Machine-learning estimates, not calculations

cubic Ba3SnO(100)/tetragonal CaGeN2(100) stack by ML-r2SCAN+rVV10 (remark: this method failed a lab check: work of separation) -> ideal work of separation 2.02 J/m2
cubic TiRu(100)/orthorhombic Ag2GeS3(010) stack by ML-r2SCAN+rVV10 (remark: this method failed a lab check: work of separation) -> ideal work of separation 3.43 J/m2
Pm-3m YMg(100) on Cmcm Y3Ge4(001) by ML-r2SCAN+rVV10 -> ideal work of separation 2.57 J/m2
cubic LaMg3(110)/hexagonal Er(0001) stack by ML-r2SCAN+rVV10 -> ideal work of separation 2 J/m2
cubic BaS(100)/TiO2(100) (P4_2/mnm) stack by ML-r2SCAN+rVV10 -> ideal work of separation 0.66 J/m2
Fm-3m Co2MnGa(110) on Pnnm FeSe2(101) by ML-r2SCAN+rVV10 (remark: this method failed a lab check: work of separation) -> ideal work of separation 2.12 J/m2
orthorhombic CoGe2(110)/orthorhombic LaLuO3(100) stack by ML-r2SCAN+rVV10 (remark: this method failed a lab check: work of separation) -> ideal work of separation 1.62 J/m2
R-3c Ga2O3(0001) on Cmcm BaPdS2(110) by ML-r2SCAN+rVV10 -> ideal work of separation 1.06 J/m2
tetragonal AcOCl(001)/orthorhombic SrN6(001) stack by ML-r2SCAN+rVV10 -> ideal work of separation 0.5 J/m2
tetragonal VNi3(112)/monoclinic SnNb2O6(001) stack by ML-r2SCAN+rVV10 (remark: this method failed a lab check: work of separation) -> ideal work of separation 1.99 J/m2
P21/m TaSe3(001) on Fd-3m Lu2Ti2O7(110) by ML-r2SCAN+rVV10 (remark: this method failed a lab check: work of separation) -> ideal work of separation 0.4 J/m2
tetragonal TiAl(101)/rhombohedral NaInSe2(10-14) stack by ML-r2SCAN+rVV10 (remark: this method failed a lab check: work of separation) -> ideal work of separation 1.43 J/m2